Chapter 3 focuses on Cr2 Na1 O8 Rb3, with an ML-estimated C_11 of 61 GPa.
Properties of Ni5GeAs2
ML-estimated elastic constant C11: 213 GPa